Provenance: each value below was estimated by a machine-learned model emulating the named method, and none was calculated or measured. Some random noise has been added.

For the work of separation for the K(110)/Si-ended La2SiO5(010) (X1 oxyorthosilicate structure) interface with 2.00 ML of Cl (remark: this method failed a lab check: a work of adhesion's change between two substrates), the ML-predicted r2SCAN+rVV10 value is 0.7 J/m².
What does ML-predicted HSE06 give for the pair binding strength (energy by which the neutral pair lies below its separate neutral constituents) of a pair of adjacent defects in Si comprising the Mo_Si substitutional defect and an extra Cu atom between lattice sites? about 1.9 eV.
Q: What is the ML-predicted r2SCAN relaxed separation work for Nb(110) in contact with HfSi(210) (FeB structure) across an interface containing 1.07 ML of Zr (remark: not checked against measurements)? A: 2.9 J/m².
This section concerns the Na adatom in the first coordination shell of the Co adatom in monolayer WS2, whose binding energy (drop in energy from two distant neutral defects to one neutral pair) in ML-predicted HSE06 is 1.00 eV.
For the defect-pair binding energy for a pair of adjacent defects in monolayer WS2 comprising substitutional Bi on the W site and the Ag_W substitutional defect (remark: all defects neutral), the ML-predicted HSE06 value is 1.0 eV.
For a system consisting of Hf on the Ge sublattice and one W atom in place of a host Ge atom on neighbouring sites in SiGe, ordered as zinc blende (the real alloy is random), the ML-predicted HSE06 neutral-pair binding energy is 0.81 eV.
For the dopant segregation energy (best interface site relative to the semiconductor interior, negative if the interface is preferred) of interstitial Au at the interface of IrSi (MnP type) on Si(110) (remark: an idealized interface), ML-predicted r2SCAN yields -1.98 eV.
Evaluating the association energy (energy released on pairing, with all species neutral) for a complex of a single Fe atom replacing Ge and the Ni-on-Ge substitution at nearest-neighbour separation in quartz-type GeO2 with ML-predicted HSE06 gives 2.0 eV.
Modelling a single C interstitial at the buried interface of amorphous La2O3-covered Si(001) (remark: an idealized interface; a learned potential made the glass) with ML-predicted r2SCAN, one finds that the best-site segregation energy is about -0.8 eV.
